# Learned estimates of DFT results

We ran ML-r2SCAN meta-GGA on ScCu5Al2 in P4/mmm and found that its ε″ (interband, 0.5 eV) is 46.
We ran ML-r2SCAN meta-GGA on Ca2MgPt2Al3 in Cm and found that its ε″ (interband, 0.5 eV) is 65.
We ran ML-r2SCAN meta-GGA on Nb4Ru5Ir in P-1 and found that its ε″ (interband, 0.5 eV) is 81.
We ran ML-r2SCAN meta-GGA on MgGe2 in P-3m1 and found that its ε″ (interband, 0.5 eV) is 2.81.